Task: estimate the ML-DD-RSH-CAM result for a vacant Te site (VTe) in CdCu2SiTe4 (I-42m, #121) (remark: further charges may be stable).
Answer: transition level ε(1+/0) measured from the VBM 0.32 eV

Q: What does ML-DFT (r2SCAN) give for GeLuNb (Pmmm, #47)?
A: The G is 57 GPa.

Q: What does ML-r2SCAN+rVV10 with HSE06 band edges give for P42/mnm GeO2(100) on Pm-3m SrTiO3(100), fit 4?
A: The valence-band edge of GeO2 above that of SrTiO3 is -0.87 eV.

Q: What does ML-r2SCAN+U give for Ni13O16Zn3(110) surface (P4/mmm, #123) (from the bulk band edges)?
A: The ionization potential (IP) is 4.98 eV.